# Neural-network predictions

## Hf3Mg9N16Na4 (101) (space group Pm)
ML-r²SCAN results
surface energy: 1.0 J/m²

## Gd5LaPPd2SiTh (space group Amm2)
ML-r²SCAN results
plasma frequency: 2.1 eV

## bilayer As2S3 (space group 2)
ML-r2SCAN+rVV10 results
remark: this method failed a lab check
work of separation: 0.26 J/m²

## PtTe2 on GaAs (100)
ML-r2SCAN with HSE06 band edges results
remark: this method failed a lab check
electron barrier: 0.9 eV

## FeKSe2 (space group C2/m), temp. 300 K
ML-r2SCAN+rVV10 results
isotopically pure lattice thermal conductivity: 1.2 W/(m K)

## CdNaS3Sb (space group C2/c)
ML-r²SCAN results
static dielectric constant: 14

## RhSi2Tc (space group Fm-3m)
ML-r2SCAN, quasi-harmonic to first order results
mean linear thermal expansion at 300 K by r2SCAN: 9 10⁻⁶/K

## Au2InRh (001) (space group I-4m2)
ML-r²SCAN results
adsorption energy of S by r2SCAN: -0.7 eV

## Fm-3m TiC (100) on a P6_3/mmc Ti3Al (10-10) substrate
ML-r2SCAN+rVV10 results
remark: this method failed a lab check
work of separation: 3.6 J/m²

## GaN2Sc (110) (space group Pna2_1)
ML-r²SCAN results
ionization potential: 4.5 eV

## cubic beryllium nitride
ML-r²SCAN results
electronic permittivity: 4.4

## Cd4SeTe3 (space group P-4m2)
ML-r2SCAN+rVV10 results
bulk modulus: 44 GPa